amorphous silicon barium oxynitride (Si0.67Ba0.33O0.684N0.657) was studied in ML-r2SCAN meta-GGA (remark: a learned potential made the glass), where its ε_s equals 10.7.

a-Se0.52Ag0.4In0.08 was studied in ML-r2SCAN meta-GGA (remark: a learned potential made the glass), where its ε_s equals 19.8.